ML estimates for possibly hypothetical materials:

fcc scandium, dilute solid solution of gallium / ML-r2SCAN / dissolution energy from the elemental solute: -1.29 eV
Sc4C3(110) with an YF3(010) overlayer / ML-r2SCAN+rVV10 (remark: this method failed a lab check) / W_sep: 1.15 J/m^2
S0.42Sb0.4Ge0.11Ga0.07 glass / ML-r2SCAN+D3 (remark: a learned potential made the glass) / predicted electronic band gap ignoring tail states: 1.33 eV
SrCa3Y4As8Rh8 (space group P-3m1) / ML-r2SCAN / plasma energy: 3.48 eV